# Estimates from a network trained on simulations for real and hypothetical materials (not simulated directly)

Compound  Method  Remark  Valence offset (film less substrate) [eV]
hexagonal GdInO3(10-10)/cubic ZnS(110) interface  ML-r2SCAN+rVV10 with HSE06 band edges  4f levels left out  -1.24
orthorhombic BiTaO4(010)/monoclinic Bi2O3(10-1) interface  ML-r2SCAN+rVV10 with HSE06 band edges  -  -0.79
B1 MgO(100)/SrSnF6(01-12) [R-3] interface  ML-r2SCAN+rVV10 with HSE06 band edges  -  4.54
cubic Cu3TaSe4(110)/polar orthorhombic ZrO2(100) interface  ML-r2SCAN+rVV10 with HSE06 band edges  -  3.20
monoclinic Ta2O5(111)/cubic SiC2N4(100) interface  ML-r2SCAN+rVV10 with HSE06 band edges  -  -1.19
F-43m CdTe(110) on P61 In2Se3(10-10)  ML-r2SCAN+rVV10 with HSE06 band edges  -  0.53
trigonal CaZn2P2(0001)/orthorhombic Sb2Se3(100) interface  ML-r2SCAN+rVV10 with HSE06 band edges  -  0.99
monoclinic Ba2TiO4(001)/monoclinic ZrO2(11-1) interface  ML-r2SCAN+rVV10 with HSE06 band edges  -  0.52
TiO2(101) [P4_2/mnm]/cubic SrF2(111) interface  ML-r2SCAN+rVV10 with HSE06 band edges  -  3.16
cubic ScPdSb(100)/cubic Ge(100) interface  ML-r2SCAN+rVV10 with HSE06 band edges  -  0.12
tetragonal Ca4As2O(101)/cubic NbRuSb(110) interface  ML-r2SCAN+rVV10 with HSE06 band edges  -  -0.62
t-ZrO2(101)/trigonal Sm2O2Se(01-11) interface, coincidence cell 2  ML-r2SCAN+rVV10 with HSE06 band edges  4f levels left out  -2.39
rhombohedral In6WO12(0001)/trigonal SrGeTeO6(11-20) interface, coincidence cell 2  ML-r2SCAN+rVV10 with HSE06 band edges  -  0.65
γ-Mg2GeO4(111)/cubic Mg2Si(111) interface  ML-r2SCAN+rVV10 with HSE06 band edges  -  -4.21
orthorhombic RuSb2(010)/cubic ZrO2(111) interface, coincidence cell 2  ML-r2SCAN+rVV10 with HSE06 band edges  -  2.89
inverse perovskite K3AuO(100)/high-temperature BaSiO3(001) interface  ML-r2SCAN+rVV10 with HSE06 band edges  -  3.09
ε-GaSe(0001)/tetragonal PbClF(001) interface  ML-r2SCAN+rVV10 with HSE06 band edges  -  2.63
orthorhombic In4Te3(010)/monoclinic Ba2TiO4(001) interface  ML-r2SCAN+rVV10 with HSE06 band edges  -  2.78
rhombohedral GeSb2Te4(0001)/cubic SrTiO3(100) interface  ML-r2SCAN+rVV10 with HSE06 band edges  -  1.99
rhombohedral MgPSe3(0001)/tetragonal CaHCl(001) interface  ML-r2SCAN+rVV10 with HSE06 band edges  -  0.65
half-Heusler TaRuSb(110)/orthorhombic LaInO3(001) interface  ML-r2SCAN+rVV10 with HSE06 band edges  -  2.93
tetragonal BaO2(001)/rhombohedral BiAlO3(11-20) interface  ML-r2SCAN+rVV10 with HSE06 band edges  -  0.74
tetragonal CuAlSe2(110)/trigonal Ho2O2Se(0001) interface  ML-r2SCAN+rVV10 with HSE06 band edges  4f levels left out  0.31
F-43m BP(100) on P21/m V2O5(001)  ML-r2SCAN+rVV10 with HSE06 band edges  -  1.78